ML-r²SCAN gives a (11-29)-oriented Ga7La2 surface in R-3m a γ_surf of 0.83 J/m^2.
ML-r2SCAN+rVV10 with HSE06 band edges gives Co(0001) on LiTaO3(11−20) (lithium niobate structure) an E_c − E_F at the interface of 1.47 eV.
ML-RPBE predicts that a (10-1)-oriented PdCu surface in C2/m has a γ_surf of 1.21 J/m^2.
ML-r²SCAN predicts that BaSr2MoN4 in Pmn21 has a CBM effective mass of 1.26 mₑ.
ML-r²SCAN predicts that Hf4As3Te in Pmmn has a bulk elastic modulus of 108 GPa.
ML-r2SCAN+rVV10 gives SmKS2 in R-3m (absolute temperature 300 K) a phonon thermal conductivity of the isotopically pure crystal of 4.8 W m-1 K-1.
ML-HSE06 gives Lu2Te5O13 in P-1 a predicted band gap of 4.19 eV.
ML-r²SCAN gives Ti3Po2Pt3 in P-6m2 an electrical resistivity at 300 K of 118 uOhm cm.
ML-r2SCAN+U gives TaAuMg15Gd7O32 in P1 an E_form of -3.00 eV/atom.
ML-r2SCAN+U gives a (001)-oriented SrCaZnP2O8 surface in P-1 an ionization potential of 6.59 eV.
ML-r2SCAN+rVV10 gives a (11-26)-oriented Sn3Ge3N8 surface in R3m an ionization potential of 5.45 eV.
ML-r2SCAN+rVV10 gives non-crystalline Te64Zr28Sn8 (remark: a learned potential made the glass) a density ρ of 5.64 g cm⁻³.